Estimates, from a fitted model

# ML-estimated forbidden gap [eV]; ML-estimated formation enthalpy [eV/atom]; ML-estimated bulk modulus [GPa]; ML-estimated Young's modulus [GPa]
Ba3SnSb2S8: 1.7 -1.29 35 48
V3.6P0.4Ag2O11: 2.2 -1.99 78 69
AlSnAsSe: 1.0 -0.54 36 51
Y4SbAlO9: 4.2 -3.40 120 150
As2C: 1.2 0.40 36 63
Cr3AsTeBr2O8: 2.1 -1.67 55 80
RbTm0.06Lu0.94S2: 3.9 -2.10 49 76
RbGa(GeSe3)2: 2.3 -0.70 23 35
SrV2NiO7: 2.0 -2.43 68 100
KNa2SbO3: 3.6 -1.73 34 46
Pb0.91Sr0.09TiO3: 3.6 -2.59 80 120
Ag1.9Cu0.1HgGeS4: 1.7 -0.30 57 47
Sn0.92Ge0.08O2 (P3221, trigonal): 3.8 -1.92 160 200
K2Cu3Mo3O13: 2.1 -1.76 41 55
RbZn2BSe3Br2: 4.0 -0.98 18 24
Er(AlS2)3: 3.1 -1.59 57 76